Estimates, from a fitted model

# ML-estimated electrical resistivity [μΩ cm]
TiGe6: 41.1
cubic antiperovskite NPbSr3: 436
DyGe2Rh2: 48.2
Pt2Pd3: 12.0
Ge12Os4Pr: 178
Sb2CrHf6: 131
ScRh3B2: 38.2
B2NNi2Tm: 48.9